Learned estimates of DFT results for materials that may not exist (not calculations).

[ML-HSE06] F2KO8Si2Y3 (C2/c): ion-clamped dielectric constant = 2.94
[ML-r2SCAN] O5SnTe (C2/c): ion-clamped dielectric constant = 3.86
[ML-r2SCAN] CaGa2Mg2Se7Zn (I-4): ion-clamped dielectric constant = 5.25
[ML-r2SCAN] La4MgBe3Sn3PdS12 (C2/c): ion-clamped dielectric constant (r²SCAN) = 8.5